Estimates, from a fitted model

Columns: ML-estimated bandgap [electron volts]; ML-estimated Debye temperature θ_D [K]; ML-estimated ε_∞; ML-estimated highest phonon frequency [cm⁻¹]
CuCSN$_{0.7}$Si$_{0.3}$I$_{0.04}$ (R3m, rhombohedral): 3.26 261 4.50 1970
Ca7Sn2Cl3O7F5: 4.68 387 2.96 728
KO$_{2}$Yb: 4.47 372 3.35 506
K2InGaSe4: 2.58 188 4.96 267
Br$_{6}$Cs$_{2.8}$Rb$_{1.2}$Sn: 3.44 112 2.99 146
Cr$_{0.9}$Rh$_{0.1}$Br$_{3}$: 1.39 168 4.77 296
GdV$_{0.2}$H$_{5}$SeN$_{0.8}$O$_{7}$: 3.83 306 3.01 2591
Ca$_{2}$CuMoS$_{6}$ (Fm$\bar{3}$m, cubic): 1.15 284 8.1 460